Estimates, from a fitted model

ML-estimated hardness [GPa]
Co0.91Sn0.09 | 3.67
ErPdCd | 3.75
AlSiW | 10.3
AlMo | 5.7
LuMnSi2 (#8) | 9.3
Mn2Co | 6.1
K2TiS3 | 1.49
LaRh3Ge | 4.17
Pnma EuGdAgS3 | 1.82
KAgZrS3 | 1.68
LaEuAgS3 | 1.80
Co5Sb2 | 4.41
Os2S4N | 6.6
Cs2Si3Ag16S15 | 1.18
P63/mmc Ti2IrO | 9.0